# Approximate values from a learned model

ML-HSE06 with spin–orbit coupling run on In0.625Al0.375As/In0.9375Al0.0625As0.125P0.875 on InP(001) (remark: this method failed a lab check) finished: electron barrier from the first layer into the second = -0.03 eV
ML-r2SCAN run on GeRh15Sn4 (P4/mmm) finished: predicted band gap = 0.00 eV
ML-r2SCAN with hybrid band edges run on GaSb covered by amorphous SnO2 (remark: a learned potential made the glass; this method failed a lab check) finished: electron barrier = -0.96 eV
ML-r2SCAN run on Mo (Im-3m), dilute Se solute finished: heat of solution from its element = 1.50 eV
ML-r2SCAN+rVV10 run on Cs8KYZr3Sb8 (C2), (Sb_Zr + Zr_Sb) defect complex, charge: 0 finished: energy to exchange two nearby atoms = 2.55 eV
ML-r2SCAN+rVV10 run on KSbAs2 (I-42d), (As_Sb + Sb_As) defect complex, charge: 0 finished: energy to exchange two nearby atoms = 0.25 eV
ML-r2SCAN with HSE06 band edges run on VIr3/GaN (000-1) contact (remark: this method failed a lab check) finished: electron barrier = 1.35 eV
ML-r2SCAN with HSE06 band edges run on Ag2GeSiS4 (I-4), Si on the S site (remark: further charges may be stable) finished: transition level above valence band (+1/0) = 0.53 eV